Surrogate-model predictions

RbO(011)/BaTe3(101) stack | surrogate r²SCAN+rVV10 | work of separation 0.3 J m-2
WTe2(001)/CaIn2P2(0001) stack | surrogate r²SCAN+rVV10 (remark: this method failed a lab check: work of separation) | work of separation 0.8 J m-2
P6222 NbGe2(10-11) on R-3c GaF3(0001) | surrogate r²SCAN+rVV10 (remark: this method failed a lab check: work of separation) | work of separation 1 J m-2
PdCoO2(0001)/CaPtF6(01-12) stack | surrogate r²SCAN+rVV10 (remark: this method failed a lab check: work of separation) | work of separation 1.4 J m-2
Hf2Si(211)/HfRu(110) stack | surrogate r²SCAN+rVV10 | work of separation 4.2 J m-2
PtSn2(111)/rhombohedral InSe(0001) stack | surrogate r²SCAN+rVV10 (remark: this method failed a lab check: work of separation) | work of separation 0.3 J m-2
Sn(110)/TaC(100) stack | surrogate r²SCAN+rVV10 | work of separation 1.1 J m-2
Cmcm ZrSi2(001) on P63/mmc NiAs(10-10) | surrogate r²SCAN+rVV10 | work of separation 1.9 J m-2
Ag(100)/CuInSe2(101) stack | surrogate r²SCAN+rVV10 (remark: this method failed a lab check: work of separation) | work of separation 1.1 J m-2
Sc3InN(100)/Te2SO7(010) stack | surrogate r²SCAN+rVV10 (remark: this method failed a lab check: work of separation) | work of separation 1.5 J m-2
Lu(10-10)/MgB4(100) stack | surrogate r²SCAN+rVV10 (remark: this method failed a lab check: work of separation) | work of separation 2.8 J m-2
ZrTe(10-11)/PdCoO2(01-15) stack | surrogate r²SCAN+rVV10 | work of separation 3.7 J m-2
Ti2N(111)/Ag(100) stack | surrogate r²SCAN+rVV10 | work of separation 2.8 J m-2
Al(100)/LaSeF(10-14) stack | surrogate r²SCAN+rVV10 (remark: this method failed a lab check: work of separation) | work of separation 0.8 J m-2
SrPd2(111)/SrCl2(110) stack | surrogate r²SCAN+rVV10 (remark: this method failed a lab check: work of separation) | work of separation 0.7 J m-2
Ta2GaC(0001)/trigonal La2O3(0001) stack | surrogate r²SCAN+rVV10 (remark: this method failed a lab check: work of separation) | work of separation 1.8 J m-2